{"formula": "MoTiB2", "sg": "Amm2", "xc": "ML-DFT-r2SCAN", "lowest-energy plasmon [eV]": 22.9}
{"formula": "BaCu2La", "sg": "#123", "xc": "ML-DFT-r2SCAN", "lowest-energy plasmon [eV]": 9.9}
{"formula": "Ag5Cr3MgW3", "sg": "#25", "xc": "ML-DFT-r2SCAN", "lowest-energy plasmon [eV]": 12.1}
{"formula": "Hf2Pd4Pt", "sg": "#4", "xc": "ML-DFT-r2SCAN", "lowest-energy plasmon [eV]": 11.0}
{"formula": "Ag3Ir2Ti3", "sg": "#189", "xc": "ML-DFT-r2SCAN", "lowest-energy plasmon [eV]": 11.4}
{"formula": "VRh2Te6", "sg": "C2/m", "xc": "ML-r2SCAN+rVV10", "lowest-energy plasmon [eV]": 18.7}
{"formula": "Pt3Sc2Zr", "sg": "#65", "xc": "ML-DFT-r2SCAN", "lowest-energy plasmon [eV]": 11.8}
{"formula": "AuInPtRh", "sg": "#47", "xc": "ML-DFT-r2SCAN", "lowest-energy plasmon [eV]": 19.7}
{"formula": "CaMg3", "sg": "#71", "xc": "ML-DFT-r2SCAN", "lowest-energy plasmon [eV]": 10.4}
{"formula": "LaRu2Si4Y", "sg": "#6", "xc": "ML-DFT-r2SCAN", "lowest-energy plasmon [eV]": 16.6}
{"formula": "Nb2VSi9", "sg": "P4/mmm", "xc": "ML-DFT-r2SCAN", "lowest-energy plasmon [eV]": 20.5}
{"formula": "AuRh6", "sg": "#12", "xc": "ML-DFT-r2SCAN", "lowest-energy plasmon [eV]": 9.6}
{"formula": "Au3Ca4Ga", "sg": "#25", "xc": "ML-DFT-r2SCAN", "lowest-energy plasmon [eV]": 10.2}
{"formula": "Ir3Ti4W", "sg": "#123", "xc": "ML-DFT-r2SCAN", "lowest-energy plasmon [eV]": 12.7}
{"formula": "Ag2BaLa13Pt2Sn", "sg": "#194", "xc": "ML-DFT-r2SCAN", "lowest-energy plasmon [eV]": 10.3}
{"formula": "Y2AgSc4Pt3", "sg": "P-4m2", "xc": "ML-DFT-r2SCAN", "lowest-energy plasmon [eV]": 12.0}
{"formula": "Zr5Al6", "sg": "P-1", "xc": "ML-DFT-r2SCAN", "lowest-energy plasmon [eV]": 16.0}
{"formula": "GaLaRh", "sg": "#62", "xc": "ML-DFT-r2SCAN", "lowest-energy plasmon [eV]": 13.2}
{"formula": "IrMgPdSc", "sg": "#99", "xc": "ML-DFT-r2SCAN", "lowest-energy plasmon [eV]": 12.6}
{"formula": "Ge6La8Sc3Si2Sn", "sg": "#35", "xc": "ML-DFT-r2SCAN", "lowest-energy plasmon [eV]": 13.4}
{"formula": "SnTaSe4", "sg": "C2/c", "xc": "ML-r2SCAN+rVV10", "lowest-energy plasmon [eV]": 18.4}
{"formula": "La2ScB9RuW", "sg": "P1", "xc": "ML-DFT-r2SCAN", "lowest-energy plasmon [eV]": 17.2}
{"formula": "AgAl3Sc2", "sg": "#187", "xc": "ML-DFT-r2SCAN", "lowest-energy plasmon [eV]": 13.9}
{"formula": "La3Mg2Ag3Sn3Ir", "sg": "P3m1", "xc": "ML-DFT-r2SCAN", "lowest-energy plasmon [eV]": 12.2}